# Machine-learning estimates for materials that may not exist (not first-principles results)

Na₃H(SeO₃) [R3̄c, rhombohedral], (101̄4) surface plane
functional: ML-r2SCAN+rVV10
ionisation energy: 4.60 eV

Ta₁₃N₁₆ [Pm3̄n, cubic]
functional: ML-r²SCAN
estimated band gap: 0.00 eV

W(100) (Im3̄m)/SnS(100) (Pnma) Schottky contact
functional: ML-r2SCAN+rVV10 with HSE06 band edges
remark: this method failed a lab check
electron Schottky barrier: 0.22 eV

Ag3NbS4 [P-43m], W on Nb's site
functional: ML-HSE
remark: further charges may be stable
E(0/-) - E_VBM: 2.39 eV

AgGaS₂(101) (I4̄2d)/BaWO₄(001) (I4₁/a) heterostructure
functional: ML-r2SCAN+rVV10 with HSE06 band edges
VBO (film − the substrate): 2.80 eV

Ag₂CdSnSeS₃ [Cm, monoclinic], H at an interstitial site
functional: ML-r2SCAN+rVV10 with HSE06 band edges
remark: further charges may be stable
E(+/0) - E_VBM: 1.09 eV

VGa₆Ni₃Pd₁₀ [P4̄m2, tetragonal]
functional: ML-r²SCAN
rigidity modulus: 56 GPa

Ba4BiYO8 [Cmmm]
functional: ML-r²SCAN
electron effective mass: 0.66 m0

YBi₁₅O₂₄ [Pm, monoclinic], (1 0 1̄) surface plane, from the bulk band edges
functional: ML-r2SCAN+rVV10
ionisation energy: 5.18 eV

amorphous Ti₀.₉₄Na₀.₀₆O₁.₀₆N₀.₅₇
functional: ML-r²SCAN
remark: a learned potential made the glass
zero-frequency dielectric constant: 34.5

Sn₃O₂F₂ [Fdd2, orthorhombic]
functional: ML-HSE
estimated band gap: 2.51 eV

amorphous Al₂O₃-SiO₂-Ta₂O₅ (molar ratio 59.8:29.1:11.1)
functional: ML-r²SCAN
remark: a learned potential made the glass
formation energy per atom: -3.06 eV atom⁻¹

Ta₂Ti₂Fe₇Si₆ [P2, monoclinic]
functional: ML-r2SCAN, quasi-harmonic to first order
mean linear thermal expansion coefficient at room temperature from r2SCAN: 7.6 10⁻⁶/K

amorphous Sb87P13
functional: ML-r²SCAN
remark: a learned potential made the glass
formation energy per atom: 0.15 eV atom⁻¹

La₅Ag₂S [R3̄m, rhombohedral]
functional: ML-r²SCAN
estimated band gap: 0.00 eV

interface of In₀.₅Al₀.₃₁₂₅Ga₀.₁₈₇₅As with InₓGa₁₋ₓSb (x = 0.4375) (substrate: In₀.₅Ga₀.₅Sb(001))
functional: ML-HSE06 + spin-orbit coupling
remark: this method failed a lab check
VBO (first layer − the second layer): -0.38 eV

Ga(010)/CaTiO₃(001) (orthorhombic perovskite type) interface
functional: ML-r2SCAN+rVV10
remark: this method failed a lab check
work of separation: 0.87 J/m²

MgZn₄Fe₂O₈ [R3m, rhombohedral]
functional: ML-r2SCAN+U
rigidity modulus: 49 GPa

Zr₂Pt₃Hf₅ [Cmc2₁, orthorhombic]
functional: ML-r²SCAN
free-carrier plasma frequency: 2.40 eV

Tl₂PbCeS₄ [P1, triclinic]
functional: ML-r2SCAN+rVV10
hole eff. mass: 1.20 m0

bilayer ZrTiSe4
functional: ML-r2SCAN+rVV10
remark: this method failed a lab check
work of separation: 0.310 J/m²

Zn₄P₂Te [Fd3̄m, cubic]
functional: ML-r2SCAN+rVV10
rigidity modulus: 33.4 GPa

ZrO₂/crystalline AuRu interface
functional: ML-r²SCAN
remark: a learned potential made the glass
unrelaxed interfacial separation energy per unit area: 1.13 J/m²

SiB₃(010) (Imma)/TaBO₄(110) (I4₁/amd) heterostructure
functional: ML-r2SCAN+rVV10 with HSE06 band edges
VBO (film − the substrate): 3.05 eV

LaYSb2O8 [P21212]
functional: ML-r²SCAN
ε_inf: 4.00

LiBiBr₄ [C2/m, monoclinic]
functional: ML-r²SCAN
rigidity modulus: 6.3 GPa

KSiNH4F14 [P1]
functional: ML-r²SCAN
hole eff. mass: 43 m0

BaAg2Al3 [C2/m], (010) surface
functional: ML-r²SCAN
workfunction: 3.54 eV

Mg₂ZnTe₂Se [Cc, monoclinic]
functional: ML-HSE
ε_inf: 5.39

Ti₄V₃Cr₅ [Amm2, orthorhombic], neutral Ti-site vacancy, titanium-rich environment
functional: ML-r²SCAN
E_form: 3.62 eV

Pd₂HgCu [Cmcm, orthorhombic], (1 0 0) surface plane
functional: ML-r2SCAN+rVV10
workfunction: 4.71 eV

interface of β-(AlₓIn₁₋ₓ)₂O₃ (x = 0.75) with β-AlInₓGa₁₋ₓO₃ (x = 0.5) (substrate: β-Al₀.₇₅Ga₁.₂₅O₃(001))
functional: an ML model of a dielectric-dependent hybrid + spin-orbit coupling
remark: this method failed a lab check
VBO (first layer − the second layer): -0.30 eV